# Properties predicted by machine learning (not simulated directly)

| compound | space group | theory | result |
|---|---|---|---|
| nickel(II) aluminate | Pna2_1 | ML-HSE06 | formation energy -2.6 eV per atom |
| sodium pentafluorotellurate(IV) | Pbcm | ML-r2SCAN+rVV10 | hole effective mass mp* 5 m_e |
| C26H26N2O2Si2 | P-1 | ML-r2SCAN+rVV10 | formation energy -0.1 eV per atom |
| Rb6SeI4 | P4/mnc | ML-HSE06 | estimated band gap 2.6 eV |